Estimated by a model fitted to DFT

ML-r²SCAN+rVV10 predicts that Tb₂O₂Te(103)/RbAu(110) has a work per unit area to separate the interface into two free surfaces of 0.6 J m-2.
ML-r²SCAN+rVV10 gives BaSnO₃(110)/CuAlTe₂(001) a work per unit area to separate the interface into two free surfaces of 1.5 J m-2.
ML-r²SCAN+rVV10 gives Co₂Al₉(001)/Gd₂BiO₂(001) a work per unit area to separate the interface into two free surfaces of 2.1 J m-2.
ML-r²SCAN+rVV10 predicts that Fm-3m NdS(100) on P6/mmm LaGa2(10-11) has a work per unit area to separate the interface into two free surfaces of 1.2 J m-2.
ML-r²SCAN+rVV10 gives In(001)/Ca₃PN(100) (remark: this method failed a lab check: work of separation) a work per unit area to separate the interface into two free surfaces of 1.2 J m-2.
ML-r²SCAN+rVV10 predicts that I4/mmm TiAl3(101) on P63mc Ru7B3(11-20) has a work per unit area to separate the interface into two free surfaces of 4.9 J m-2.
ML-r²SCAN+rVV10 gives VRh₃(111)/WSi₂(001) a work per unit area to separate the interface into two free surfaces of 4.8 J m-2.
ML-r²SCAN+rVV10 gives TiN(100)/tetragonal YSi₂(001) a work per unit area to separate the interface into two free surfaces of 1.3 J m-2.